RhGa12Al7 (No. 26) was studied in ML-r²SCAN, where its ρλ product along the least favorable axis equals 22 ×10⁻¹⁶ Ω m². Ti9Ta4Sc11 (No. 65) was studied in ML-r²SCAN, where its ρλ product along the least favorable axis equals 35 ×10⁻¹⁶ Ω m². Ti3Ni2Zn (No. 123) was studied in ML-r²SCAN, where its ρλ product along the least favorable axis equals 21 ×10⁻¹⁶ Ω m². PtCo2Ni6 (C2/m) was studied in ML-r²SCAN, where its ρλ product along the least favorable axis equals 10 ×10⁻¹⁶ Ω m². Within ML-r²SCAN, BaIr3Pt2 (No. 191) is found to have a ρλ product along the least favorable axis of 13 ×10⁻¹⁶ Ω m². Within ML-r²SCAN, MgZr6V5As2Pd7 (No. 99) is found to have a ρλ product along the least favorable axis of 67 ×10⁻¹⁶ Ω m². Mg2IrAl (No. 11) was studied in ML-r²SCAN, where its ρλ product along the least favorable axis equals 20 ×10⁻¹⁶ Ω m². Within ML-r²SCAN, MnNi3Ge2 (No. 164) is found to have a ρλ product along the least favorable axis of 18 ×10⁻¹⁶ Ω m².